Machine-learning estimates, not calculations

Task: estimate the estimated r2SCAN+rVV10 result for P63/mmc PtSb(10-11) on P4/mmm TaRu(111).
Answer: work of separation 3.57 J m⁻²

Task: estimate the estimated r2SCAN+rVV10 result for Pm-3m PrB6(111) on Cmc21 Si2N2O(010) (remark: this method failed a lab check: work of separation).
Answer: work of separation 1.89 J m⁻²

Q: What does estimated r2SCAN+rVV10 give for the monoclinic NbAs2(001)/cubic BaSnO3(110) interface (remark: this method failed a lab check: work of separation)?
A: The work of separation is 2.78 J m⁻².

Q: What does estimated r2SCAN+rVV10 give for F-43m GaAs(111)A on Pnnm Bi2O2S(021)?
A: The work of separation is 0.69 J m⁻².

Task: estimate the estimated r2SCAN+rVV10 result for the hexagonal CrSi2(10-10)/cubic KCl(100) interface.
Answer: work of separation 0.75 J m⁻²

Task: estimate the estimated r2SCAN+rVV10 result for the NaTaO3(120) (orthorhombic perovskite type)/La(001) interface (remark: this method failed a lab check: a work of adhesion's change between two substrates).
Answer: work of separation 1.47 J m⁻²

Task: estimate the estimated r2SCAN+rVV10 result for the cubic Rh2P(100)/cubic SrSe(100) interface (remark: this method failed a lab check: work of separation).
Answer: work of separation 1.68 J m⁻²

Q: What does estimated r2SCAN+rVV10 give for the hexagonal Zr(0001)/orthorhombic Sr2Sn(100) interface (remark: this method failed a lab check: work of separation)?
A: The work of separation is 1.43 J m⁻².

Q: What does estimated r2SCAN+rVV10 give for the cubic Na(100)/cubic MnS(100) interface (remark: this method failed a lab check: work of separation)?
A: The work of separation is 0.63 J m⁻².

Task: estimate the estimated r2SCAN+rVV10 result for the cubic YPt2(110)/cubic CaF2(110) interface (remark: this method failed a lab check: work of separation).
Answer: work of separation 0.98 J m⁻²

Task: estimate the estimated r2SCAN+rVV10 result for P63/mmc Re(0001) on C2/m CuAl(001).
Answer: work of separation 3.55 J m⁻²

Task: estimate the estimated r2SCAN+rVV10 result for the cubic LuRh2(111)/cubic TiW(100) [bcc (100)] interface.
Answer: work of separation 5 J m⁻²